formula, space group, case, theory, remark, ionization energy [eV]
ZnLi₂GeTe₄ (110), #121, -, ML-r2SCAN+rVV10, -, 5.36
Ba₂SiO₄ (barium orthosilicate), #14, (100) slab, ML-r2SCAN meta-GGA, -, 4.56
ScAgGeSe₄ (110), #91, -, ML-r2SCAN meta-GGA, -, 5.65
CaNa₂O₂ (011), #2, -, ML-r2SCAN+rVV10, -, 3.27
MgCd2Te3, I-4m2, (116) surface, ML-r2SCAN+rVV10, -, 5.74
BaSmCuS3, Cmcm, (001) surface, ML-r2SCAN meta-GGA, 4f levels left out, 4.35
InMgF₅ (10-2), #15, -, ML-r2SCAN meta-GGA, -, 9.16
Al₂NaGeAs (201), #62, -, ML-r2SCAN+rVV10, -, 4.00